Estimates for ideal, clean interfaces

surrogate r2SCAN+rVV10 predicts that a Zr5Ge3(0001) [P63/mcm]/gold(111) [Fm-3m] stack has a work of separation of 3.38 J/m².

surrogate r2SCAN+rVV10 gives an YGa2(0001) [P6/mmm]/CaMg2Bi2(0001) [P-3m1] stack (remark: this method failed a lab check: work of separation) a work of separation of 1.43 J/m².

surrogate r2SCAN+rVV10 predicts that the scandium(0001)/germanium dioxide (0001) (quartz type) interface (remark: this method failed a lab check: a work of adhesion's change between two substrates) has a work of separation of 3.59 J/m².

surrogate r2SCAN+rVV10 gives a MgCu2(111) [Fd-3m]/lanthanum(0001) [P63/mmc] stack a work of separation of 2.58 J/m².

surrogate r2SCAN+rVV10 predicts that P-3m1 Sb2Te(0001) on Pnma GaO2H(100) (remark: this method failed a lab check: work of separation) has a work of separation of 0.24 J/m².

surrogate r2SCAN+rVV10 gives the hafnium(0001)/ruthenium diboride-structured osmium diboride (110) interface (remark: this method has passed no lab check, and failed one on pairs that react) a work of separation of 5.28 J/m².

surrogate r2SCAN+rVV10 predicts that a V3B4(110) [Immm]/niobium nitride (100) [Fm-3m] stack has a work of separation of 3.89 J/m².

surrogate r2SCAN+rVV10 predicts that a NbRu(110) [P4/mmm]/protactinium(110) [I4/mmm] stack has a work of separation of 4.32 J/m².

surrogate r2SCAN+rVV10 gives P42/mnm IrO2(110) on Pnma SnS(100) (remark: this method failed a lab check: work of separation) a work of separation of 1.47 J/m².

surrogate r2SCAN+rVV10 predicts that an AuSn4(010) [Ccce]/tin niobate (001) [C2/c] stack (remark: this method failed a lab check: work of separation) has a work of separation of 0.44 J/m².

surrogate r2SCAN+rVV10 predicts that a cadmium silicon arsenide (110) [I-42d]/PZT 50/50 (100) [I4mm] [perovskite (110)] stack has a work of separation of 0.95 J/m².

surrogate r2SCAN+rVV10 gives a titanium digermanide (010) [Fddd]/Co2Al9(001) [P21/c] stack a work of separation of 2.39 J/m².

surrogate r2SCAN+rVV10 gives Cmcm CrB(021) on I-42d SiO2(101) (remark: this method failed a lab check: work of separation) a work of separation of 2.44 J/m².

surrogate r2SCAN+rVV10 gives a terbium monotelluride (100) [Fm-3m]/Ti4O5(100) [I4/m] stack a work of separation of 1.57 J/m².

surrogate r2SCAN+rVV10 gives Zn(0001) on Li3PO4(010) (lithiophosphate structure) (remark: this method failed a lab check: a work of adhesion's change between two substrates) a work of separation of 0.46 J/m².

surrogate r2SCAN+rVV10 gives a strontium molybdate (001) [I41/a]/strontium bismuth tantalate (100) [Cmc21] stack a work of separation of 1.14 J/m².